Estimates, from a fitted model

For each compound: ML-estimated lattice thermal conductivity [W/m·K]; ML-estimated melting point [kelvins]; ML-estimated bulk modulus K [GPa]
YMg2Sb2 (space group P-3m1) is 4.50 1611 46.2
Mo3CuSi3 is 8.2 1864 207
Cu0.89Ag0.11GaTe2 is 3.90 1066 48.8
Bi2TeMo0.2I0.8 is 0.54 779 34.0
K6EuSe4 is 1.01 1238 20.7
Cu0.01Ga1.99Sb0.01TeSe2 is 1.74 1196 31.5
Ho3AgGeS7 is 1.22 1502 73
S2Tl2Y3 is 2.78 1688 72
MnGeS is 3.52 1113 59
K3SbS3 (potassium thioantimonite) is 0.78 920 17.5
SiS3Sb is 2.00 861 23.6
CoBiSe is 3.09 1114 95
RuSb1.9P0.1Te is 1.77 1208 81
Cd3Cu6Ge4Te12Se is 1.78 907 51
BaZnSb2 is 1.11 1242 42.2
BeAgP is 3.82 1345 95